ML estimates (not calculations):

At the ML-r2SCAN+rVV10 level, the tetragonal Sr6Bi3N2 (001) surface (space group #139) shows an E_vac − E_F of 3.51 eV.